Output of a DFT surrogate for materials that may not exist (not simulated directly):

We ran ML-r2SCAN meta-GGA on Zr₅WRh₄ (space group P4/mmm) and found that its plasma frequency is 4.58 eV.
When Mn₇Fe (space group Im3̄m) is calculated with ML-r2SCAN meta-GGA, the shear modulus G is 57 GPa.
When SrSb₂Te₄ (space group C2/m) is calculated with ML-HSE06 hybrid DFT, the predicted bandgap energy is 1.05 eV.
When the InAlAs (In fraction 0.6875)/In₀.₈₁₂₅Al₀.₁₈₇₅As₀.₆₈₇₅Sb₀.₃₁₂₅ heterojunction on In₀.₃₇₅Al₀.₆₂₅As(001) is calculated with ML-HSE06 with spin–orbit coupling (remark: this method failed a lab check), the conduction band offset ΔEc (positive if lower in In₀.₆₈₇₅Al₀.₃₁₂₅As) is -0.05 eV.
When amorphous titanium silicon zirconium oxide (Ti₀.₄₉Si₀.₂₉Zr₀.₂₂O₂) is calculated with ML-HSE06 hybrid DFT (remark: a learned potential made the glass), the predicted bandgap with tail states is 4.25 eV.
We ran ML-r2SCAN+rVV10 on a-Zr–Te–Se (36 at.% Zr, 46 at.% Te and 18 at.% Se) (remark: a learned potential made the glass) and found that its mass density is 5.59 g/cc.
When ZrIr₃/AlP (001) is calculated with ML-r2SCAN with HSE06 band edges (remark: this method failed a lab check), the n-type SBH is 0.59 eV.
We ran ML-HSE06 hybrid DFT on RaMgSnO₄ (space group Pmc2₁) and found that its predicted bandgap energy is 3.70 eV.
When La₂Ag₅Zn₅ (space group Pmmm) is calculated with ML-r2SCAN meta-GGA, the shear modulus G is 34.4 GPa.
We ran ML-r2SCAN+rVV10 with HSE06 band edges on Ba (110) on YOF (0001) and found that its n-type SBH is 0.95 eV.
We ran ML-r2SCAN with HSE06's shift on amorphous Nb46La38Cu16 oxide (remark: a learned potential made the glass; this method failed a lab check) and found that its predicted optical band gap Eg from the Tauc plot is 4.21 eV.
We ran an ML model of a learned potential on amorphous Si76Sc24 oxynitride with 35% N and found that its mass density is 2.86 g/cc.
We ran ML-r2SCAN meta-GGA on amorphous silicon zinc gallium oxide (Zn/(Si+Zn+Ga) = 0.19, Ga/(Si+Zn+Ga) = 0.05) (remark: a learned potential made the glass) and found that its static dielectric constant is 5.05.
When a neutral missing In atom (VIn) in Sc₄Pd₅In (space group P4/mmm) (under indium-rich conditions) is calculated with ML-r2SCAN meta-GGA, the formation energy E_f is 1.56 eV.
We ran ML-r2SCAN meta-GGA on Ni2B on Si(110), with segregated Zn and found that its specific interfacial energy is 0.44 J/m².
When amorphous Co69B22Mo9 is calculated with ML-r2SCAN meta-GGA (remark: a learned potential made the glass), the ΔE_form is 0.05 eV/atom.
We ran ML-r2SCAN meta-GGA on amorphous Fe47P35Hf12Nb6 (remark: a learned potential made the glass) and found that its mass density is 7.94 g/cc.
When a (010)-oriented La₄IrSe₂S surface (space group P2/m) is calculated with ML-r2SCAN+rVV10, the E_surf is 0.90 J/m².
When TiMo(PO₄)₃ (space group P1̄) is calculated with ML-r2SCAN+U, the average electron effective mass is 5.3 m_0.
When the β-(Al₀.₇₅In₀.₂₅)₂O₃/β-Ga₂O₃ heterojunction on β-Al₁.₂₅Ga₀.₇₅O₃(010) is calculated with an ML model of a dielectric-dependent hybrid with spin–orbit coupling (remark: this method failed a lab check), the conduction band offset ΔEc (positive if lower in β-Al₁.₅In₀.₅O₃) is -0.77 eV.
We ran ML-r2SCAN meta-GGA on Sr3Y2Ga10Ag3Pt2 (space group Immm) and found that its plasma frequency is 3.36 eV.
We ran ML-r2SCAN+rVV10 with HSE06 band edges on a substitutional Au impurity at the Zn site (AuZn) in zinc(II) selenide (ZnSe) (space group F4̄3m) (at the chemical potential limit most favorable to the defect) (remark: further charges may be stable) and found that its formation energy for EF in the middle of the band gap is 0.80 eV.
When a-B-La-O-N (cation ratio B:La = 84:16, N/(N+O) = 0.23) is calculated with ML-r2SCAN+rVV10 (remark: a learned potential made the glass), the mass density is 3.14 g/cc.
We ran ML-r2SCAN meta-GGA on a (110)-oriented CaGa₂Al₄ surface (space group P4₂/mnm) and found that its E_vac − EF is 3.85 eV.